About these data: all values are estimated by a machine-learned model of the named method and are neither calculated nor measured. Some random noise has been added.

For the Pt(001)/PtCoO2(01-12) (delafossite structure) stack with F at an areal density of 2.9 nm^-2 between the layers (remark: not checked against measurements), we find the surrogate r2SCAN interfacial work of separation (both surfaces relaxed, impurity retained by the one that binds it more strongly) to be 0.89 J/m2.
The table lists the surrogate r2SCAN relaxed work of adhesion for N-ended tungsten carbide-type TaN(0001) coated with In(101), with an amount of N equivalent to 3/4 ML at the boundary (remark: not checked against measurements) as 1.18 J/m².
We consider the Ir(001)-on-NaF(001) (rock salt structure) interface carrying Si at a dose of 1.1e15 cm^-2 (remark: not checked against measurements), for which the surrogate r2SCAN work of adhesion (energy per area to part the interface into relaxed surfaces, leaving the impurity where the energy is lower) is 0.0 J/m2.
[surrogate r2SCAN] The interfacial work of separation for the Ag(111)/tetragonal zirconia-type ZrO2(001) interface after the addition of 0.83 ML of Cl (remark: not checked against measurements) is 0.01 J/m².
Here the separation energy per unit area (after relaxation, impurity kept on the side that minimizes the energy) for the Mo(110)/Mo-ended cubic perovskite-type SrMoO3(001) junction incorporating C impurities at 4.8e14 cm⁻² (remark: this method has passed no lab check, and failed one on pairs that react) is given by surrogate r2SCAN+rVV10 as about 2.26 J/m².
The relaxed work of separation (impurity left on the energetically preferred surface) for Pt(111) in contact with pseudobrookite-type Ta3N5(110) across an interface containing 0.81 ML of H (remark: not checked against measurements), according to surrogate r2SCAN, is 0.50 J/m².
The surrogate r2SCAN+rVV10 number for the relaxed work of separation of TaN-ended ε-Fe2N-type Ta2N(10-11) covered first with O at 7.8 atoms per nm² and then with Au(001) (remark: this method has passed no lab check, and failed one on pairs that react) is about 0.5 J/m².
Our surrogate r2SCAN+rVV10 estimate of the film-substrate work of separation (including relaxation, with the impurity remaining on the surface where it is more stable) for CrB-type VB(101) covered first with 2.2 atoms/nm² of Al and then with Al(111) (remark: this method has passed no lab check, and failed one on pairs that react) is about 3.0 J/m2.
[surrogate r2SCAN+rVV10] The impurity-modified work of separation for Au(111) on SrO(001) (rock salt structure) with a sheet density of 1.1e15 Zr atoms per cm² trapped beneath the film (remark: this method failed a lab check: a work of adhesion's change between two substrates) is 1.90 J/m2.
Based on surrogate r2SCAN, the relaxed separation energy per unit area for In(101) deposited over 11.8 B atoms per square nanometre on MoSi-ended Mo3Si(001) (A15 structure) (remark: not checked against measurements) is estimated at 1.4 J/m².
[surrogate r2SCAN+rVV10] The work of separation (relaxed, with the impurity staying on whichever surface gives the lower energy) for Sb(0001) on Sr-ended SrMoO3(001) (cubic perovskite structure) with an amount of B equivalent to 2.00 ML trapped beneath the film (remark: this method has passed no lab check, and failed one on pairs that react) is 0.69 J/m2.
If surrogate r2SCAN+rVV10 is used for Ru(0001) in contact with Ta2C(01-12) (anti-CdI2 structure) across an interface containing F at 3.3 atoms per nm² (remark: this method has passed no lab check, and failed one on pairs that react), the resulting relaxed adhesion energy (work per area to split the interface, minimized over which surface keeps the impurity) is about 3.1 J/m².
The work of separation after relaxation that surrogate r2SCAN+rVV10 assigns to the interface between Ag(111) and Si2N2O(010) (sinoite structure) containing 1.3e15 O atoms per square centimetre (remark: this method failed its lab check) is about 2.1 J/m2.
For a system consisting of Sn(100) on fluorite-type CeO2(111) with 8.7e14 atoms/cm² of B between them (remark: not checked against measurements), the surrogate r2SCAN impurity-modified work of separation is about 0.7 J/m2.
For the interfacial work of separation for the Sn(100)/Co-ended FeSi-type CoSi(111) stack with 4.5 Cl atoms per square nanometre between the layers (remark: not checked against measurements), the surrogate r2SCAN value is about 0.7 J/m².
The relaxed work of separation (impurity left on the energetically preferred surface) obtained with surrogate r2SCAN for the CoAl(110)/ε-TaN-type TaN(11-20) interface with Cl at 3.8 atoms per nm² (remark: not checked against measurements) is about 0.1 J/m2.
According to surrogate r2SCAN, the work of separation for TiN(001)/sinoite-type Si2N2O(110) with 4.8e14 Cl atoms per square centimetre between film and substrate (remark: not checked against measurements) equals about 0.14 J/m².
